Q: What does ML-r2SCAN with HSE06 band edges give for OsO2 on Si(001) (remark: this method failed a lab check)?
A: The electron barrier is 0.49 eV.